Estimates from a network trained on simulations for possibly hypothetical materials (not calculations):

Compound; Symmetry; Case; Method; Remark; Result
Au3Rh4Ir; I4/mmm, No. 139; -; ML-DFT-r2SCAN; -; modulus of elasticity in shear 73 GPa
amorphous Ti63Zr37 oxide; -; -; ML-r²SCAN+rVV10; a learned potential made the glass; mass density ρ_m 4.57 g/cm^3
MgHf5Ga6; Immm; -; ML-DFT-r2SCAN; -; bare plasma frequency ω_pl 4.32 eV
RhCoTi2Sb2; Pm, No. 6; germanium substituting for antimony; ML-DFT-HSE06; further charges may be stable; (0/−1) CTL above the VBM 0.03 eV
strontium selenide; R3m, No. 160; (10-11) surface, from the bulk band edges; ML-DFT-r2SCAN; -; ionization energy 4.81 eV
amorphous niobium yttrium oxynitride (Y/(Nb+Y) = 0.48, N/(N+O) = 0.27); -; -; ML-r²SCAN+rVV10; a learned potential made the glass; E 115 GPa
amorphous Fe51Si38Pb11 oxide; -; -; ML-r²SCAN+rVV10; a learned potential made the glass; E 64 GPa
Sb4LuBiV6O24; F222; -; ML-DFT-r2SCAN; -; predicted E_gap 2.40 eV
Al4Mn; Im-3m, No. 229; aluminum diffusing interstitially, path: the easiest; ML-r²SCAN on a learned potential's paths; -; migration energy 0.55 eV
amorphous Si84Co16 oxynitride with 44% N; -; -; ML-r²SCAN+rVV10; a learned potential made the glass; E 143 GPa
RePbO4; Cmcm, No. 63; -; ML-DFT-r2SCAN; -; predicted E_gap 0.00 eV
In0.125Ga0.875As0.6875P0.3125/AlxGa1−xP (x = 0.125) heterojunction grown on GaAs(001); -; -; ML-HSE06+SOC; this method failed a lab check; ΔE_c (second layer relative to the first layer) -0.03 eV